Mo(110)/single-layer h-BN junction
functional: ML-r2SCAN+rVV10
work per unit area to rigidly separate the interface: 1.35 J m-2

Ir(100)/single-layer WSSe (Se side down) junction
functional: ML-r2SCAN+rVV10
work per unit area to rigidly separate the interface: 1.41 J m-2

monolayer ZrSe3 on Td-WTe2
functional: ML-r2SCAN+rVV10
work per unit area to rigidly separate the interface: 0.29 J m-2

Cd(0001)/single-layer PtS2 junction
functional: ML-r2SCAN+rVV10
work per unit area to rigidly separate the interface: 0.58 J m-2

Fe(110)/single-layer MoSSe (Se side down) junction
functional: ML-r2SCAN+rVV10
work per unit area to rigidly separate the interface: 1.38 J m-2

Y(0001)/single-layer GaSe junction
functional: ML-r2SCAN+rVV10
work per unit area to rigidly separate the interface: 4.73 J m-2

monolayer MoSSe (Se side down) on Au(100)
functional: ML-r2SCAN+rVV10
work per unit area to rigidly separate the interface: 0.73 J m-2

Cu(111)/single-layer InSe junction
functional: ML-r2SCAN+rVV10
work per unit area to rigidly separate the interface: 0.76 J m-2

monolayer GaS on PdTe2
functional: ML-r2SCAN+rVV10
work per unit area to rigidly separate the interface: 0.22 J m-2

NiSi2(111)/single-layer antimonene junction
functional: ML-r2SCAN+rVV10
work per unit area to rigidly separate the interface: 0.79 J m-2

monolayer BiOCl on Cd(10-10)
functional: ML-r2SCAN+rVV10
work per unit area to rigidly separate the interface: 0.27 J m-2

Ir(110)/single-layer MoSi2N4 junction
functional: ML-r2SCAN+rVV10
work per unit area to rigidly separate the interface: 0.77 J m-2